# Estimates from a network trained on simulations for materials that may not exist (not first-principles results)

When the InGaAs (37.5% In)/AlGaAs (56.25% Al) heterojunction (substrate: GaAs(001)) is calculated with ML-HSE06+SOC (remark: this method failed a lab check), the hole barrier from the first layer into the second is 0.47 eV.